Machine-learning estimates, not calculations

[surrogate r2SCAN+rVV10] cubic SrTl(100) grown on anti-Ruddlesden-Popper Na4OI2(001) (remark: this method failed a lab check: work of separation): work of separation = 0.2 J/m²
[surrogate r2SCAN+rVV10] V2C(111)–La(111) interface (remark: this method has passed no lab check, and failed one on pairs that react): work of separation = 2.9 J/m²
[surrogate r2SCAN+rVV10] cubic NaCl(110) grown on orthorhombic CaTiO3(001): work of separation = 0.9 J/m²
[surrogate r2SCAN+rVV10] orthorhombic Hf3AlN(010) grown on pyrite-type PdSb2(110): work of separation = 3.8 J/m²
[surrogate r2SCAN+rVV10] B1 HoS(100) grown on cubic K2O(111) (remark: this method failed a lab check: work of separation): work of separation = 0.6 J/m²
[surrogate r2SCAN+rVV10] tetragonal Mo5Si3(110) grown on bct In(001): work of separation = 2.4 J/m²
[surrogate r2SCAN+rVV10] monoclinic NdSe2(100) grown on tetragonal KrF2(112): work of separation = 1.6 J/m²
[surrogate r2SCAN+rVV10] hexagonal NiSb(10-10) grown on rutile-type IrO2(110): work of separation = 1.5 J/m²
[surrogate r2SCAN+rVV10] tetragonal CrO2(101) grown on cubic TiW(111) [bcc (111)]: work of separation = 5.3 J/m²
[surrogate r2SCAN+rVV10] orthorhombic Pd7Se4(100) grown on hexagonal LiO(10-10) (remark: this method failed a lab check: work of separation): work of separation = 0.6 J/m²
[surrogate r2SCAN+rVV10] body-centered cubic W(110) grown on hexagonal HfB2(10-11): work of separation = 4.9 J/m²
[surrogate r2SCAN+rVV10] body-centered cubic W(110) grown on β-Li3Sb(111) (remark: this method failed a lab check: work of separation): work of separation = 1.7 J/m²